Estimated by a model fitted to DFT

When R-3m As(0001) on Fm-3m NdTe(100) is calculated with surrogate r2SCAN+rVV10, the W_sep is 0.75 J m-2. We ran surrogate r2SCAN+rVV10 on YSF(10-10) [P63/mmc] on a KMgH3(110) [Pm-3m] substrate and found that its W_sep is 0.63 J m-2. We ran surrogate r2SCAN+rVV10 on TiO2-ended BaTiO3(001) (cubic perovskite structure) with a V(110) overlayer (remark: this method failed a lab check: a work of adhesion's change between two substrates) and found that its W_sep is 3.42 J m-2. We ran surrogate r2SCAN+rVV10 on LaMg3(110) [Fm-3m] on a Cr3C(010) [Pnma] substrate and found that its W_sep is 3.13 J m-2. We ran surrogate r2SCAN+rVV10 on YGe(010) [Cmcm] on a MoC(10-10) [P-6m2] substrate and found that its W_sep is 2.99 J m-2. When Au(110) [Fm-3m] on a SiSe2(010) [Ibam] substrate is calculated with surrogate r2SCAN+rVV10 (remark: this method failed a lab check: work of separation), the W_sep is 0.6 J m-2. We ran surrogate r2SCAN+rVV10 on TiC(100) [Fm-3m] on a Ba2OTe(001) [P4/nmm] substrate (remark: this method failed a lab check: work of separation) and found that its W_sep is 0.51 J m-2. When Pm-3m YPt3(110) on P-6m2 MoP(10-10) is calculated with surrogate r2SCAN+rVV10, the W_sep is 3.68 J m-2. We ran surrogate r2SCAN+rVV10 on MgBr2(0001) [P-3m1] on a BeTe(111)B [F-43m] substrate and found that its W_sep is 0.19 J m-2. When TiSb2(110) [I4/mcm] on a ScNi2(111) [Fd-3m] substrate is calculated with surrogate r2SCAN+rVV10, the W_sep is 3.01 J m-2. We ran surrogate r2SCAN+rVV10 on Ru2B3(10-10) [P63/mmc] on a FeAl6(100) [Cmcm] substrate and found that its W_sep is 3.46 J m-2. We ran surrogate r2SCAN+rVV10 on Ta2Te3(20-1) [C2/m] on a GeAsSe(001) [Pnna] substrate (remark: this method failed a lab check: work of separation) and found that its W_sep is 0.25 J m-2. When Fd-3m MgAl2O4(111) on Fd-3m Co3O4(111) is calculated with surrogate r2SCAN+rVV10, the W_sep is 3.18 J m-2. We ran surrogate r2SCAN+rVV10 on MnF2(100) [P42/mnm] on a LaP(100) [Fm-3m] substrate and found that its W_sep is 0.75 J m-2. We ran surrogate r2SCAN+rVV10 on TiSi2(001) [Fddd] on a Nb3Au(111) [Pm-3n] substrate and found that its W_sep is 3.78 J m-2. We ran surrogate r2SCAN+rVV10 on K2S(111) [Fm-3m] on a ZnSiO3(100) [C2/c] substrate and found that its W_sep is 1.2 J m-2. We ran surrogate r2SCAN+rVV10 on Ni2Si(100) [Pnma] on a ZrTe(11-20) [P-6m2] substrate and found that its W_sep is 2.66 J m-2. We ran surrogate r2SCAN+rVV10 on YGe3(001) [Cmcm] on a Pt3Te4(0001) [R-3m] substrate and found that its W_sep is 0.96 J m-2. When Cu3Ge(001) [Pmmn] on a Pa(110) [I4/mmm] substrate is calculated with surrogate r2SCAN+rVV10, the W_sep is 3.05 J m-2. When SiTe2(0001) [P-3m1] on a MoO2(001) [P42/mnm] substrate is calculated with surrogate r2SCAN+rVV10, the W_sep is 0.94 J m-2. We ran surrogate r2SCAN+rVV10 on Pt(110) [Fm-3m] on a RuO2(110) [P42/mnm] substrate and found that its W_sep is 1.96 J m-2. We ran surrogate r2SCAN+rVV10 on I4/m Nb5Te4(110) on P-3m1 PtSe2(0001) and found that its W_sep is 0.4 J m-2. We ran surrogate r2SCAN+rVV10 on MoC(11-20) [P-6m2] on an InOF(100) [Fddd] substrate (remark: this method failed a lab check: work of separation) and found that its W_sep is 2.59 J m-2. When Mo2GaC(0001) [P63/mmc] on a Ti(10-11) [P63/mmc] substrate is calculated with surrogate r2SCAN+rVV10, the W_sep is 5.56 J m-2. We ran surrogate r2SCAN+rVV10 on ZrMo2(111) [Fd-3m] on a SnTe(100) [Fm-3m] substrate (remark: this method failed a lab check: work of separation) and found that its W_sep is 2.96 J m-2. We ran surrogate r2SCAN+rVV10 on SrO(110) (rock salt structure) with a W(110) overlayer (remark: this method failed a lab check: a work of adhesion's change between two substrates) and found that its W_sep is 1.89 J m-2. When P4/mmm FePd(101) on Fm-3m LaSb(100) is calculated with surrogate r2SCAN+rVV10, the W_sep is 1.98 J m-2. We ran surrogate r2SCAN+rVV10 on MoTe2(0001) [P63/mmc] on a ZnRh2O4(111) [Fd-3m] substrate and found that its W_sep is 1.05 J m-2. When CoGe(100) [C2/m] on a NiGe(011) [Pnma] substrate is calculated with surrogate r2SCAN+rVV10, the W_sep is 2.46 J m-2. When Co2B(101) [I4/mcm] on a TiAl(110) [P4/mmm] substrate is calculated with surrogate r2SCAN+rVV10, the W_sep is 4.46 J m-2. We ran surrogate r2SCAN+rVV10 on C2/m CuAl(11-2) on Fm-3m InTe(100) and found that its W_sep is 1.1 J m-2. We ran surrogate r2SCAN+rVV10 on YIr2(111) [Fd-3m] on a TaSi2(0001) [P6422] substrate and found that its W_sep is 4.03 J m-2.